Estimates, from a fitted model

Worth remembering: PdFe2BaO5 has an ML-estimated index n of 2.3.
Worth remembering: Sn0.05TePb0.95 has an ML-estimated band gap of 0.12 electron volts.
Worth remembering: Ca1.15Sc1.7Sn0.1425Hf0.0075O4 has an ML-estimated effective electron mass of 3.63 m_e.
Worth remembering: Rb0.04Cs1.96TeI6 has an ML-estimated band gap of 1.15 electron volts.